Machine-learning estimates, not calculations

{"formula": "tetragonal Sm2O2Te (103) covered by cubic Sc3InN (110)", "xc": "ML-estimated r2SCAN+rVV10", "remark": "this method failed a lab check: work of separation", "work per unit area to separate the interface into two free surfaces [J m⁻²]": 1.7}
{"formula": "P63/mmc AuSn(0001) on Pm-3m RbCaF3(100)", "xc": "ML-estimated r2SCAN+rVV10", "remark": "this method failed a lab check: work of separation", "work per unit area to separate the interface into two free surfaces [J m⁻²]": 0.4}
{"formula": "C2/m TaTe2(20-1) on P4/mmm MnPd(110)", "xc": "ML-estimated r2SCAN+rVV10", "work per unit area to separate the interface into two free surfaces [J m⁻²]": 1.4}
{"formula": "cubic Ti2C (100) covered by B2 TiTc (110)", "xc": "ML-estimated r2SCAN+rVV10", "work per unit area to separate the interface into two free surfaces [J m⁻²]": 4}
{"formula": "R-3m PdCoO2(0001) on Im-3m Ta(110)", "xc": "ML-estimated r2SCAN+rVV10", "work per unit area to separate the interface into two free surfaces [J m⁻²]": 6.2}
{"formula": "C2/m TaAs2(10-1) on R-3m NiCl2(0001)", "xc": "ML-estimated r2SCAN+rVV10", "remark": "this method failed a lab check: work of separation", "work per unit area to separate the interface into two free surfaces [J m⁻²]": 0.2}
{"formula": "Fm-3m Ag(111) on P3112 V6C5(0001)", "xc": "ML-estimated r2SCAN+rVV10", "work per unit area to separate the interface into two free surfaces [J m⁻²]": 2.8}
{"formula": "bcc K (110) covered by monoclinic TaTe2 (20-1)", "xc": "ML-estimated r2SCAN+rVV10", "work per unit area to separate the interface into two free surfaces [J m⁻²]": 0.9}
{"formula": "β-NaN3 (11-20) covered by TiO2 (101) (I4_1/amd)", "xc": "ML-estimated r2SCAN+rVV10", "work per unit area to separate the interface into two free surfaces [J m⁻²]": 0.6}
{"formula": "rhombohedral CdCl2 (0001) covered by hexagonal BaAgP (0001)", "xc": "ML-estimated r2SCAN+rVV10", "work per unit area to separate the interface into two free surfaces [J m⁻²]": 0.4}
{"formula": "Pna21 ZnSiN2(120) on C2/c BiVO4(110)", "xc": "ML-estimated r2SCAN+rVV10", "work per unit area to separate the interface into two free surfaces [J m⁻²]": 1.6}
{"formula": "tetragonal TaO2 (100) covered by Td-TaIrTe4 (001)", "xc": "ML-estimated r2SCAN+rVV10", "work per unit area to separate the interface into two free surfaces [J m⁻²]": 0.3}
{"formula": "γ′-Cu3Al (100) covered by C15 YNi2 (111)", "xc": "ML-estimated r2SCAN+rVV10", "work per unit area to separate the interface into two free surfaces [J m⁻²]": 3.2}
{"formula": "Ir (111) bonded to La-terminated X1 oxyorthosilicate-structured La2SiO5 (010)", "xc": "ML-estimated r2SCAN+rVV10", "remark": "this method failed a lab check: a work of adhesion's change between two substrates", "reversible work per unit area to separate the interface into two free surfaces [J m⁻²]": 1.1}
{"formula": "tetragonal Ba4Sb2O (001) covered by trigonal Sb2Te (0001)", "xc": "ML-estimated r2SCAN+rVV10", "remark": "this method failed a lab check: work of separation", "work per unit area to separate the interface into two free surfaces [J m⁻²]": 0.5}
{"formula": "rock-salt LiF (100) covered by orthorhombic In4Se3 (100)", "xc": "ML-estimated r2SCAN+rVV10", "work per unit area to separate the interface into two free surfaces [J m⁻²]": 0.3}
{"formula": "cubic BaO (100) covered by CsCl-type NdCd (111)", "xc": "ML-estimated r2SCAN+rVV10", "remark": "this method failed a lab check: work of separation", "work per unit area to separate the interface into two free surfaces [J m⁻²]": 1}
{"formula": "tetragonal MoO2 (100) covered by CrB-type NiB (111)", "xc": "ML-estimated r2SCAN+rVV10", "work per unit area to separate the interface into two free surfaces [J m⁻²]": 1}
{"formula": "orthorhombic PdSi (101) covered by cubic NiAl (111)", "xc": "ML-estimated r2SCAN+rVV10", "work per unit area to separate the interface into two free surfaces [J m⁻²]": 3.2}
{"formula": "P63/mmc PdTe(10-10) on P4/nmm CuMnAs(001)", "xc": "ML-estimated r2SCAN+rVV10", "work per unit area to separate the interface into two free surfaces [J m⁻²]": 1.8}
{"formula": "trigonal MgO2H2 (0001) covered by cubic K2SiF6 (111)", "xc": "ML-estimated r2SCAN+rVV10", "work per unit area to separate the interface into two free surfaces [J m⁻²]": 0.4}
{"formula": "rhombohedral RbTbS2 (10-14) covered by hexagonal Zr5Si3 (10-11)", "xc": "ML-estimated r2SCAN+rVV10", "remark": "this method failed a lab check: work of separation", "work per unit area to separate the interface into two free surfaces [J m⁻²]": 1.5}
{"formula": "C15 YNi2 (111) covered by cubic VH2 (111)", "xc": "ML-estimated r2SCAN+rVV10", "work per unit area to separate the interface into two free surfaces [J m⁻²]": 2.7}
{"formula": "tetragonal NdOBr (001) covered by orthorhombic VB (111)", "xc": "ML-estimated r2SCAN+rVV10", "remark": "this method failed a lab check: work of separation", "work per unit area to separate the interface into two free surfaces [J m⁻²]": 0.4}
{"formula": "tetragonal Mo3B2 (110) covered by cubic HfC (100)", "xc": "ML-estimated r2SCAN+rVV10", "work per unit area to separate the interface into two free surfaces [J m⁻²]": 4.3}
{"formula": "P63/mmc Er(0001) on P42/nmc HfO2(101)", "xc": "ML-estimated r2SCAN+rVV10", "remark": "this method failed a lab check: work of separation", "work per unit area to separate the interface into two free surfaces [J m⁻²]": 2.3}
{"formula": "orthorhombic MgGeN2 (010) covered by B2 HoRh (100)", "xc": "ML-estimated r2SCAN+rVV10", "remark": "this method failed a lab check: work of separation", "work per unit area to separate the interface into two free surfaces [J m⁻²]": 2.7}
{"formula": "hexagonal WS2 (0001) covered by cubic ScAs (100)", "xc": "ML-estimated r2SCAN+rVV10", "remark": "this method failed a lab check: work of separation", "work per unit area to separate the interface into two free surfaces [J m⁻²]": 0.3}
{"formula": "rhombohedral MgPSe3 (0001) covered by hexagonal NbB2 (10-11)", "xc": "ML-estimated r2SCAN+rVV10", "remark": "this method failed a lab check: work of separation", "work per unit area to separate the interface into two free surfaces [J m⁻²]": 0.5}
{"formula": "orthorhombic BaSiO3 (001) covered by tetragonal FePt (001)", "xc": "ML-estimated r2SCAN+rVV10", "remark": "this method failed a lab check: work of separation", "work per unit area to separate the interface into two free surfaces [J m⁻²]": 0.8}
{"formula": "Fm-3m InTe(111) on P63/mcm Ti5Si3(0001)", "xc": "ML-estimated r2SCAN+rVV10", "work per unit area to separate the interface into two free surfaces [J m⁻²]": 2.6}
{"formula": "P4/mmm TaRu(110) on Pm-3m MgAu(110)", "xc": "ML-estimated r2SCAN+rVV10", "work per unit area to separate the interface into two free surfaces [J m⁻²]": 3.2}